# Properties predicted by machine learning for known or invented materials (not first-principles results)

According to an ML model of a learned potential, a-Sb$_{24}$Se$_{26}$Te$_{50}$ has a density of 5.68 g/cm^3.